| formula | space group | system | functional | remark | result |
|---|---|---|---|---|---|
| ZrCu2Ni8BIrRu2 | P4/mmm | - | ML-r2SCAN | - | phonon-limited resistivity at 300 K 30.5 μΩ cm |
| interface of Sr₀.₅Pb₀.₅ZrO₃ with BaHf₀.₇₅Sn₀.₂₅O₃, coherently strained to (001)-oriented BaSnO₃ | - | - | an ML model of a dielectric-dependent hybrid + SOC | this method failed a lab check | hole barrier from the first layer into the second 1.23 eV |
| (107)-oriented BiCu₃Hf₄ surface | I4/mmm, No. 139 | - | ML-r2SCAN | - | surface energy 1.30 J/m² |
| CaTaIn₃Ge₂Pd₂₂ | I-4m2, No. 119 | - | ML-r2SCAN | - | bulk modulus 163 GPa |
| Mo4GaGe | P4/mcc | (211) surface | ML-r2SCAN | - | work function 4.43 eV |
| CsSb₂S₄ | P-1, No. 2 | - | ML-r2SCAN+rVV10 | - | hole mass 1.27 m_e |
| Al₄CO | R-3m, No. 166 | - | ML-r2SCAN | - | bulk modulus 129 GPa |
| Ti | P6₃/mmc, No. 194 | isolated O solute atom | ML-r2SCAN | - | heat of solution from its element -3.88 eV |